Approximate values from a learned model

Within ML-r²SCAN, a-HfO<sub>2</sub> with a largely disordered Zr<sub>3</sub>Pb metal gate (remark: a learned potential made the glass; this method failed a lab check) is found to have an eWF of 3.54 eV. a-ZrO<sub>2</sub> with a CoBi metal gate, with 2 interfacial O atoms per nm² was studied in ML-r²SCAN (remark: a learned potential made the glass; this method failed a lab check), where its eWF equals 4.59 eV. a-ZrO<sub>2</sub> with a ReMn metal gate was studied in ML-r²SCAN (remark: a learned potential made the glass; this method failed a lab check), where its eWF equals 4.21 eV. crystalline NiOs on amorphous Al2O3 was studied in ML-r²SCAN (remark: a learned potential made the glass; this method failed a lab check), where its eWF equals 4.91 eV. Within ML-r²SCAN, a-HfO<sub>2</sub> with an Ir<sub>3</sub>Sr metal gate (remark: a learned potential made the glass; this method failed a lab check) is found to have an eWF of 3.60 eV. Within ML-r²SCAN, a-HfSiO<sub>4</sub> with a BaPb metal gate (remark: a learned potential made the glass; this method failed a lab check) is found to have an eWF of 3.63 eV. a-SiO<sub>2</sub> with a BaHf metal gate was studied in ML-r²SCAN (remark: a learned potential made the glass; this method failed a lab check), where its eWF equals 2.79 eV. Within ML-r²SCAN, a-ZrO<sub>2</sub> with a crystalline IrW metal gate (remark: a learned potential made the glass; this method failed a lab check) is found to have an eWF of 4.37 eV. a-HfSiO<sub>4</sub> with a crystalline WN metal gate, with 2 interfacial O atoms per nm² was studied in ML-r²SCAN (remark: a learned potential made the glass; this method failed a lab check), where its eWF equals 4.60 eV. a-Al<sub>2</sub>O<sub>3</sub> with a Be<sub>3</sub>Tl metal gate, with 7 interfacial O atoms per nm² was studied in ML-r²SCAN (remark: a learned potential made the glass; this method failed a lab check), where its eWF equals 3.93 eV. Within ML-r²SCAN, a-ZrO<sub>2</sub> with a crystalline HfTiN<sub>2</sub> metal gate, with 2 interfacial O atoms per nm² (remark: a learned potential made the glass; this method failed a lab check) is found to have an eWF of 3.87 eV. Within ML-r²SCAN, a-Al<sub>2</sub>O<sub>3</sub> with a Cd<sub>3</sub>Ga metal gate, with 4.5 interfacial O atoms per nm² (remark: a learned potential made the glass; this method failed a lab check) is found to have an eWF of 4.87 eV. Within ML-r²SCAN, crystalline MoZrC2 on amorphous Al2O3 (remark: a learned potential made the glass; this method failed a lab check) is found to have an eWF of 3.96 eV. Within ML-r²SCAN, a-HfO<sub>2</sub> with a crystalline RuSi metal gate, with 7 interfacial O atoms per nm² (remark: a learned potential made the glass; this method failed a lab check) is found to have an eWF of 4.66 eV. a-HfSiO<sub>4</sub> with a crystalline Zr<sub>3</sub>TiC<sub>4</sub> metal gate, with 2 interfacial O atoms per nm² was studied in ML-r²SCAN (remark: a learned potential made the glass; this method failed a lab check), where its eWF equals 3.79 eV. a-SiO<sub>2</sub> with a Pd<sub>3</sub>Ti metal gate was studied in ML-r²SCAN (remark: a learned potential made the glass; this method failed a lab check), where its eWF equals 4.35 eV. a-ZrO<sub>2</sub> with a Si<sub>3</sub>Pb metal gate was studied in ML-r²SCAN (remark: a learned potential made the glass; this method failed a lab check), where its eWF equals 4.02 eV. Within ML-r²SCAN, a-HfO<sub>2</sub> with a RhZn metal gate (remark: a learned potential made the glass; this method failed a lab check) is found to have an eWF of 4.12 eV. a-HfSiO<sub>4</sub> with an Au<sub>3</sub>Hf metal gate was studied in ML-r²SCAN (remark: a learned potential made the glass; this method failed a lab check), where its eWF equals 4.33 eV. Within ML-r²SCAN, a-HfO<sub>2</sub> with a Co<sub>3</sub>Ga metal gate, with 2 interfacial O atoms per nm² (remark: a learned potential made the glass; this method failed a lab check) is found to have an eWF of 4.57 eV. AuHf on amorphous HfSiO4 was studied in ML-r²SCAN (remark: a learned potential made the glass; this method failed a lab check), where its eWF equals 3.99 eV. a-ZrO<sub>2</sub> with a largely disordered BeRu metal gate was studied in ML-r²SCAN (remark: a learned potential made the glass; this method failed a lab check), where its eWF equals 4.12 eV. Within ML-r²SCAN, a-SiO<sub>2</sub> with a Ba<sub>3</sub>Al metal gate (remark: a learned potential made the glass; this method failed a lab check) is found to have an eWF of 2.79 eV. a-ZrO<sub>2</sub> with a crystalline Hf<sub>3</sub>WN<sub>4</sub> metal gate, with 4.5 interfacial O atoms per nm² was studied in ML-r²SCAN (remark: a learned potential made the glass; this method failed a lab check), where its eWF equals 3.93 eV.